## C₁₀H₂₄AlNO(1 1 2̄) surface (P1̄)
ML-r2SCAN+rVV10 results
surface energy: 0.1 J/m²

## Mg₃Ga₂N(2 1 0) surface (P4₁32)
ML-r2SCAN+rVV10 results
surface energy: 1.1 J/m²

## Mn3Cr2Ga3Te6Se6 (C2221), (110) surface
ML-r²SCAN results
surface energy: 0.4 J/m²

## SrTh₂N₃F(101̄7) surface (R3̄m)
ML-r2SCAN+rVV10 results
surface energy: 1.0 J/m²

## VCr3Pd12 (P4/mmm), (312) surface
ML-r²SCAN results
surface energy: 1.8 J/m²

## SrVO₃F(202̄3) surface (P6̄2c)
ML-r²SCAN results
surface energy: 0.6 J/m²

## Nb4Co5As5 (I-4), (001) surface
ML-r²SCAN results
surface energy: 2.1 J/m²

## Ca₂₉La₂O₃₂(0 1 1) surface (Cmmm)
ML-r²SCAN results
surface energy: 0.8 J/m²